I-42d ZnGeP2(110) on P3121 Se(10-10) by ML-r2SCAN+rVV10 with HSE06 band edges => valence offset (film less substrate) -0.03 eV
Fm-3m PbS(110) on F-43m AlSb(110) by ML-r2SCAN+rVV10 with HSE06 band edges => valence offset (film less substrate) -0.49 eV
mullite-type Bi2Al4O9 (010)/cubic RbMnF3 (100) interface by ML-r2SCAN+rVV10 with HSE06 band edges => valence offset (film less substrate) -0.63 eV
rhombohedral Bi2Te2Se (0001)/cubic GaP (111)A interface, fit 2 by ML-r2SCAN+rVV10 with HSE06 band edges => valence offset (film less substrate) -0.51 eV
orthorhombic Gd3NbO7 (100)/cubic BeSe (110) interface by ML-r2SCAN+rVV10 with HSE06 band edges (remark: 4f levels left out) => valence offset (film less substrate) -2.28 eV
hexagonal In2Se3 (10-10)/hexagonal WSe2 (0001) interface by ML-r2SCAN+rVV10 with HSE06 band edges => valence offset (film less substrate) -0.94 eV
cubic CsPbBr3 (110)/monoclinic Al2Ge2O7 (110) interface by ML-r2SCAN+rVV10 with HSE06 band edges => valence offset (film less substrate) 3.35 eV
γ-Sr2GeSe4 (100)/hexagonal BN (0001) interface by ML-r2SCAN+rVV10 with HSE06 band edges => valence offset (film less substrate) 1.79 eV
antifluorite Na2O (111)/hexagonal BaNiO3 (10-10) interface by ML-r2SCAN+rVV10 with HSE06 band edges => valence offset (film less substrate) 1.23 eV
cubic KMgF3 (100)/cubic SrN2O6 (111) interface, fit 2 by ML-r2SCAN+rVV10 with HSE06 band edges => valence offset (film less substrate) -0.21 eV
cubic LiI (100)/cubic MgSe2 (100) interface by ML-r2SCAN+rVV10 with HSE06 band edges => valence offset (film less substrate) -0.75 eV
Cmc21 K2Se3(010) on P21/m HfSe3(001) by ML-r2SCAN+rVV10 with HSE06 band edges => valence offset (film less substrate) 0.13 eV
orthorhombic CaTiO3 (100)/orthorhombic SiSe2 (010) interface by ML-r2SCAN+rVV10 with HSE06 band edges => valence offset (film less substrate) -1.00 eV
antifluorite K2S (110)/rhombohedral LaAlO3 (10-14) interface by ML-r2SCAN+rVV10 with HSE06 band edges => valence offset (film less substrate) 1.35 eV
P-3m1 SnS2(0001) on Ibam SiSe2(100) by ML-r2SCAN+rVV10 with HSE06 band edges => valence offset (film less substrate) -0.95 eV
Fm-3m BaO(100) on I-42d CuGaS2(110) by ML-r2SCAN+rVV10 with HSE06 band edges => valence offset (film less substrate) -0.40 eV
hexagonal MoSe2 (0001)/TiO2 (100) [P42/mnm] interface by ML-r2SCAN+rVV10 with HSE06 band edges => valence offset (film less substrate) 2.72 eV
C2/m As2Te3(100) on I-42d CuInTe2(001) by ML-r2SCAN+rVV10 with HSE06 band edges => valence offset (film less substrate) 0.06 eV
tetragonal SrHBr (001)/tetragonal YPO4 (110) interface by ML-r2SCAN+rVV10 with HSE06 band edges => valence offset (film less substrate) 2.08 eV
orthorhombic MgTi2O5 (001)/tetragonal FeF2 (101) interface by ML-r2SCAN+rVV10 with HSE06 band edges => valence offset (film less substrate) -2.08 eV
orthorhombic YAlO3 (100)/cubic Rb2O (100) interface by ML-r2SCAN+rVV10 with HSE06 band edges => valence offset (film less substrate) -4.61 eV
F-43m AlSb(111)B on P-4m2 InGaSb2(100) [zincblende (110)] by ML-r2SCAN+rVV10 with HSE06 band edges => valence offset (film less substrate) -0.43 eV
tetragonal SnO (001)/cubic antiperovskite K3OI (110) interface, fit 2 by ML-r2SCAN+rVV10 with HSE06 band edges => valence offset (film less substrate) 0.00 eV
F-43m SiC(110) on R3m InSe(0001) by ML-r2SCAN+rVV10 with HSE06 band edges => valence offset (film less substrate) -0.73 eV